Output of a DFT surrogate (not simulated directly).

When P42/mnm MoO2(100) on I23 Bi12SiO20(110) is calculated with ML-r2SCAN+rVV10 with HSE06 band edges (remark: this method failed a lab check), the Schottky barrier to the conduction band is 2.1 eV.
When Ti at infinite dilution in Sb in R-3m is calculated with ML-r2SCAN+rVV10, the E_sol relative to the pure solute element is 0.7 eV.
When a fluorine substitutional on tellurium (F_{Te}) in BaTe3 in P-421m is calculated with ML-HSE06 (remark: further charges may be stable), the acceptor level (0/-) above E_v is 0.6 eV.
When the (100) face of Ra3MnTa2O9 in P-43n is calculated with ML-r2SCAN+U, the γ_surf is 1.1 J/m2.
When the (001) face of CaIr2Mn2 in I4/mmm is calculated with ML-r2SCAN+rVV10, the γ_surf is 1.6 J/m2.
When BeTc2Si6 in Fmmm is calculated with ML-r2SCAN, the ΔE_f is -0.3 eV per atom.
When a-HfO2 with a Sb3Al overlayer is calculated with ML-r2SCAN (remark: a learned potential made the glass), the work of separation with slabs frozen at the interface geometry is 1.4 J/m2.
We ran ML-r2SCAN on MgAl4ZnSi2N8 in Pc and found that its estimated energy band gap is 4.6 eV.
We ran ML-r2SCAN+rVV10 on CsKNa2S2 in Ibam (absolute temperature 300 K) and found that its k_L (no isotope scattering) is 1.5 W m-1 K-1.
We ran ML-r2SCAN+rVV10 with HSE06 band edges on the cubic SrF2(111)/orthorhombic SrCO3(101) heterointerface and found that its valence band offset of SrF2 with respect to SrCO3 is -2.4 eV.
We ran an ML model of a dielectric-dependent hybrid + spin-orbit coupling on the PbZrO3–KNb0.75Sb0.25O3 heterointerface, pseudomorphic on SrZrO3(001) (remark: this method failed a lab check) and found that its valence band offset of PbZrO3 with respect to KNb0.75Sb0.25O3 is 0.7 eV.
We ran ML-r2SCAN+U on the (01-12) face of ScF3 in R-3 (from the bulk band edges) and found that its ionization potential (IP) is 11.0 eV.